Surrogate-model predictions (not first-principles results).

We ran ML-r2SCAN+rVV10 with HSE06 band edges on a Hf(0001)/SrO-ended SrTiO3(001) stack and found that its n-type Schottky barrier is 0.00 eV.